LaYAl₂O₆ (space group No. 225) by ML-r2SCAN => electronic permittivity by r2SCAN 4.21
CuZn₂InS₄ (space group No. 31) by ML-r2SCAN and PBEsol+U => electronic permittivity 7.19
Ca₆Hf₆Ti₂GeO₂₄ (space group No. 15) by ML-r2SCAN => electronic permittivity 4.15
TlLuF6 (space group P1) by ML-r2SCAN => electronic permittivity by r2SCAN 2.62
ZnSc₂MoO₆ (space group No. 1) by ML-r2SCAN+U and HSE06 => electronic permittivity 4.65
SnAl₄S₇ (space group No. 31) by ML-HSE06 => electronic permittivity 4.77
SrAuO (space group No. 139) by ML-HSE06 => electronic permittivity 5.98
BaZnSnS₄ (space group No. 15) by ML-r2SCAN => electronic permittivity by r2SCAN 5.02
iron(II) phosphate (space group No. 14) by ML-HSE06 => electronic permittivity 3.01
Sr₂GdCu₂YO₇ (space group No. 46) by ML-r2SCAN and HSE06 => electronic permittivity 4.46
CaCu₂S₂ (space group No. 62) by ML-r2SCAN and r2SCAN+rVV10 => electronic permittivity 8.0
lutetium scandate (space group No. 161) by ML-r2SCAN => electronic permittivity by r2SCAN 4.22
Mg₂Ge₂As₃P (space group No. 5) by ML-r2SCAN => electronic permittivity by r2SCAN 9.5
MoOI₃ (space group No. 136) by ML-HSE06 => electronic permittivity 7.77
TlGaCr₂O₈ (space group No. 43) by ML-r2SCANh => electronic permittivity 3.58
Sr₂Ge₃O₈ (space group No. 14) by ML-r2SCAN0 => electronic permittivity 2.65